Output of a DFT surrogate for materials that may not exist (not first-principles results)

Crystal	Theory	Electron barrier [eV]
film of Fe (110) on C (110) (diamond type)	ML-r²SCAN+rVV10 with HSE06 band edges	4.03
film of NiAl (110) on pseudobrookite-type Ta3N5 (011)	ML-r²SCAN+rVV10 with HSE06 band edges	0.17
film of Os (0001) on A-type sesquioxide-type La2O3 (0001)	ML-r²SCAN+rVV10 with HSE06 band edges	2.53
film of Cu (001) on Sr-terminated orthorhombic perovskite-type SrZrO3 (010)	ML-r²SCAN+rVV10 with HSE06 band edges	1.88
Os(0001) on ThO2(110) (fluorite structure)	ML-r²SCAN+rVV10 with HSE06 band edges	3.29
film of Os (0001) on rock salt-type SrO (110)	ML-r²SCAN+rVV10 with HSE06 band edges	1.88
film of TiAl (101) on Si3N4 (10−10) (β-silicon nitride type)	ML-r²SCAN+rVV10 with HSE06 band edges	3.07
film of Ta (110) on X1 oxyorthosilicate-type La2SiO5 (−101)	ML-r²SCAN+rVV10 with HSE06 band edges	2.02
film of Os (0001) on scheelite-type LiYF4 (112)	ML-r²SCAN+rVV10 with HSE06 band edges	4.47
film of Bi (0001) on orthorhombic perovskite-type CaTiO3 (100)	ML-r²SCAN+rVV10 with HSE06 band edges	0.49
Tl(0001) on Ga2O3(010) (β-gallia structure)	ML-r²SCAN+rVV10 with HSE06 band edges	1.15
film of Co (0001) on Ga2O3 (100) (β-gallia type)	ML-r²SCAN+rVV10 with HSE06 band edges	0.54
film of Pd (001) on zircon-type ZrSiO4 (101)	ML-r²SCAN+rVV10 with HSE06 band edges	3.60
film of Sc (0001) on scheelite-type CaMoO4 (112)	ML-r²SCAN+rVV10 with HSE06 band edges	0.57
film of La (111) on rock salt-type BaO (001)	ML-r²SCAN+rVV10 with HSE06 band edges	0.03
film of Ag (001) on Ga2O3 (100) (β-gallia type)	ML-r²SCAN+rVV10 with HSE06 band edges	0.35
film of Bi (0001) on ZrO2 (001) (tetragonal zirconia type)	ML-r²SCAN+rVV10 with HSE06 band edges	1.27
Bi(0001) on NaCl(110) (rock salt structure)	ML-r²SCAN+rVV10 with HSE06 band edges	3.11
film of Ta (110) on Si3N4 (10−10) (β-silicon nitride type)	ML-r²SCAN+rVV10 with HSE06 band edges	3.05
Sb(0001) on Mg-ended KMgF3(001) (cubic perovskite structure)	ML-r²SCAN+rVV10 with HSE06 band edges	5.25
film of Zr (0001) on Pb-terminated tetragonal perovskite-type PbTiO3 (100)	ML-r²SCAN+rVV10 with HSE06 band edges	0.56
film of Bi (0001) on BaO-terminated cubic perovskite-type BaZrO3 (001)	ML-r²SCAN+rVV10 with HSE06 band edges	2.84
film of Nb (110) on rock salt-type LiF (001)	ML-r²SCAN+rVV10 with HSE06 band edges	5.07
film of CuZn (110) on Al2O3 (100) (β-gallia type)	ML-r²SCAN+rVV10 with HSE06 band edges	3.01
film of TiN (001) on trigonal boria-type B2O3 (01−11)	ML-r²SCAN+rVV10 with HSE06 band edges	1.88
film of Fe (110) on rutile-type SnO2 (101)	ML-r²SCAN+rVV10 with HSE06 band edges	-0.20
film of Ni (001) on orthorhombic perovskite-type LaInO3 (100)	ML-r²SCAN+rVV10 with HSE06 band edges	1.42
film of Ir (111) on Ga2O3 (01−12) (corundum type)	ML-r²SCAN+rVV10 with HSE06 band edges	1.70
Cu(111) on LiYF4(112) (scheelite structure)	ML-r²SCAN+rVV10 with HSE06 band edges	4.26
TiAl(101) on AlN(10−10) (wurtzite structure)	ML-r²SCAN+rVV10 with HSE06 band edges	2.65
CuZn(110) on ZrO2(210) (polar orthorhombic hafnia structure)	ML-r²SCAN+rVV10 with HSE06 band edges	1.96
film of Cu3Au (111) on thortveitite-type Y2Si2O7 (110)	ML-r²SCAN+rVV10 with HSE06 band edges	2.74